hexagonal NbSe₂(0001) on top of rhombohedral YOF(0001) by ML-r²SCAN+rVV10 with HSE06 band edges (remark: this method failed a lab check) => n-type SBH 4.9 eV
α-Ta(110) on top of hexagonal Li₃As(0001) by ML-r²SCAN+rVV10 with HSE06 band edges (remark: this method failed a lab check) => n-type SBH -0.3 eV
ζ-Fe2N-type W₂C(010) on top of monoclinic SrBi₂O₄(100) by ML-r²SCAN+rVV10 with HSE06 band edges (remark: this method failed a lab check) => n-type SBH 0.5 eV
orthorhombic Mo₂C(101) on top of cubic ZrO₂(111) by ML-r²SCAN+rVV10 with HSE06 band edges (remark: this method failed a lab check) => n-type SBH 1.3 eV
Pnma CoB(001) on R-3c Al2O3(01-12), fit 4 by ML-r²SCAN+rVV10 with HSE06 band edges (remark: this method failed a lab check) => n-type SBH 4.0 eV
hexagonal Ta₂AlC(0001) on top of stannite-type Cu₂CdGeTe₄(001) by ML-r²SCAN+rVV10 with HSE06 band edges (remark: this method failed a lab check) => n-type SBH 0.4 eV
monoclinic Nb₂Se₃(101̄) on top of rhombohedral MgTiO₃(0001) by ML-r²SCAN+rVV10 with HSE06 band edges (remark: this method failed a lab check) => n-type SBH 3.0 eV
P-62m TaN(10-10) on Pnnm FeP2(101) by ML-r²SCAN+rVV10 with HSE06 band edges (remark: this method failed a lab check) => n-type SBH 0.6 eV